Wherever a method is named below, the value is a machine-learned estimate of what it would give, not a calculation or measurement. Some random noise has been added.

We report the surrogate r2SCAN meta-GGA separation energy per unit area (after relaxation, impurity kept on the side that minimizes the energy) for a film of Pt (001) on rutile-structured IrO2 (100) with 1 ML of chlorine at the interface (remark: not checked against measurements) as 1.14 J/m².
With the surrogate r2SCAN meta-GGA functional, the interface segregation energy for one aluminum atom in place of a host Si atom at the interface that Si (110) forms with Cr3Si (remark: an idealized interface) works out to -1.9 eV.
If surrogate HSE06 hybrid DFT is used for a Pd–Fe defect pair (Pd_i–Fe_i) in cuprite Cu2O, the resulting pairing energy (positive if bound) for neutral defects is 2.29 eV.
Note that the surrogate r2SCAN meta-GGA best-site segregation energy (interface minus semiconductor interior) for HfSi on SiGe (110) with an extra hafnium atom between lattice sites at the interface (remark: an idealized interface) is -2.6 eV.
Result for Ag (001) on rhombohedral MoB2-structured MoB2 (10-14) with an amount of oxygen equivalent to 0.89 ML between them (remark: not checked against measurements), surrogate r2SCAN meta-GGA level, work of adhesion (energy per area to part the interface into relaxed surfaces, leaving the impurity where the energy is lower): 0.5 J/m².
For the work of separation (relaxed separated slabs minus the joined interface, per unit area, with the impurity on its preferred side) for andalusite-structured Al2SiO5 (101) covered first with hydrogen at a dose of 1.5e15 cm^-2 and then with Pt (111) (remark: this method failed a lab check: a work of adhesion's change between two substrates), the surrogate r2SCAN+rVV10 value is about 0.42 J/m².
Estimated binding energy of the complex (neutral pair from neutral constituents, energy released on pairing) for the Sc–H complex (Scᵢ–H_O) in MgO (magnesium oxide) (surrogate HSE06 hybrid DFT): about 3.83 eV.
For Ce (111) in contact with TiSi2 (111) (C54 type) across an interface containing 6.7 chlorine atoms per square nanometre (remark: this method has passed no lab check, and failed one on pairs that react), the relaxed work of separation (cost per unit area of detaching the film, with the impurity on the more favourable face) expected from surrogate r2SCAN+rVV10 is about 1.78 J/m².
Note on B-type pentoxide-structured Ta2O5 (100) coated with Co (0001), with 0.53 ML of chlorine at the boundary (remark: this method failed a lab check: a work of adhesion's change between two substrates): relaxed separation energy per unit area with surrogate r2SCAN+rVV10 is 0.4 J/m².
Question: For the Cu (111)-on-lithium metasilicate-structured Li2SiO3 (100) interface carrying 9.4 sulfur atoms per square nanometre (remark: this method failed a lab check: a work of adhesion's change between two substrates), what is the relaxed separation energy per unit area in surrogate r2SCAN+rVV10? Answer: 0.5 J/m².
In this work, the relaxed interfacial work of separation for Ir (111) on ruthenium diboride-structured OsB2 (210) with an amount of sulfur equivalent to 1/2 ML between them (remark: this method has passed no lab check, and failed one on pairs that react) at the surrogate r2SCAN+rVV10 level is about 1.3 J/m².
The surrogate r2SCAN meta-GGA result for the dopant segregation energy (positive if the dopant prefers the semiconductor interior to every interface site) of substitutional boron at the boundary between Si (001) and a film of a-Al0.6Si0.4O1.7 (remark: an idealized interface; a learned potential made the glass) is -0.7 eV.
Note on the palladium interstitial sitting between the Mo (bcc) film and the Si (110) surface (remark: an idealized interface): energy of segregation (dopant at the optimal interface site minus dopant in the semiconductor) with surrogate r2SCAN meta-GGA is -2.0 eV.
